Estimated by a model fitted to DFT

At the ML-estimated HSE06 level, Cl at a site normally held by O next to Li at a site normally held by Ga in β-Ga2O3 shows a binding energy (positive if they attract) (Fermi level at the conduction band's bottom) of 1.67 eV.
According to estimated HSE06, the nearest-neighbour configuration of Ag occupying one Si site and Sn on the Si sublattice in β-Si3N4 has a binding energy (positive if they attract) (Ag_Si(+1) + Sn_Si(0) → Ag_Si–Sn_Si(+1)) of 0.13 eV.
At the ML-estimated HSE06 level, a sulfur-on-carbon substitution complexed with vanadium in an interstitial position in 4H-silicon carbide shows an E_bind for Fermi level at the conduction band minimum (positive means attraction) of 1.19 eV.
According to surrogate HSE06, the Al_Ga-S_As pair in zinc-blende GaAs has a binding energy (positive if they attract) (Fermi level at the conduction band's bottom) of 0.07 eV.
According to ML-estimated HSE06, B at a substitutional site neighboring vanadium at a substitutional site in Ge-I has a binding energy (positive if they attract) (B_Ge(-1) + vanadium_Ge(-1) → B_Ge–vanadium_Ge(-2)) of -0.25 eV.
According to ML-HSE06, the nearest-neighbour configuration of Be occupying one Ga site and the N interstitial in wurtzite GaN has a neutral binding energy of 3.18 eV.
At the ML-HSE06 level, As on Hf's site next to interstitial Mn in m-HfO2 shows a charge-conserving binding energy for As_Hf(+1) + Mn_i(+4) → As_Hf–Mn_i(+5) of -0.24 eV.
According to estimated HSE06, an extra, interstitial nitrogen atom beside an oxygen atom occupying a zinc site in wurtzite ZnO has a pair binding energy for a Fermi level at the conduction band's bottom of 1.92 eV.
At the ML-predicted HSE06 level, a complex of Cu on the Al site and Mg substituting for Al in θ-Al2O3 shows a pair binding energy (Cu_Al(+1) + Mg_Al(0) → Cu_Al–Mg_Al(+1)) of 0.39 eV.
According to surrogate HSE06, a vanadium interstitial defect paired with Be at a substitutional site in C (carbon) in Fd-3m has a binding energy (positive if they attract) (Fermi level at the valence band's top) of 4.31 eV.
At the ML-predicted HSE06 level, the Cd_Si-N_O complex in Si2N2O in Cmc21 shows a fixed-charge binding energy for Cd_Si(-1) + N_O(-1) → Cd_Si–N_O(-2) of 0 eV.
According to ML-estimated HSE06, P at a site normally held by O paired with O at an interstitial site at nearest-neighbour distance in bixbyite In2O3 has a binding energy, neutral complex from neutral partners of 1.98 eV.
According to ML-estimated HSE06, Cl on As's site next to interstitial Be in zinc-blende AlAs has a binding energy (positive if they attract) (Cl_As(+1) + Be_i(0) → Cl_As–Be_i(+1)) of 0.79 eV.